| Formula | Space group | Functional | Bulk modulus [GPa] |
|---|---|---|---|
| triclinic KMn(HPO4)(H2PO4)·H2O | P-1, no. 2 | ML-r²SCAN | 39.7 |
| monoclinic Ca9Ni14Sn9Pt10 | Cm, no. 8 | ML-r²SCAN | 108 |
| Mn3Ir13 | R-3m | ML-r²SCAN | 306 |
| K3TmSi2O7 | P63/mcm | ML-r²SCAN | 89 |
| monoclinic Mg6Ge3Pt3W4 | C2/m, no. 12 | ML-r²SCAN | 130 |
| orthorhombic RhRuSe4 | Cmmm, no. 65 | ML-r²SCAN | 124 |
| tetragonal Cu2NbGe | P4/mmm, no. 123 | ML-r²SCAN | 168 |
| tetragonal La2Cu4GaSi3 | P-4m2, no. 115 | ML-r²SCAN | 108 |
| monoclinic AuScS4 | P2_1/c, no. 14 | ML-r²SCAN | 58 |
| hexagonal V3ZnC2 | P6_3/mmc, no. 194 | ML-GGA-PBEsol | 209 |
| monoclinic KAu(NO3)4 | P2_1/c, no. 14 | ML-r²SCAN | 12.8 |
| Ca3Mg2Al4 | C2/m | ML-r²SCAN | 42.6 |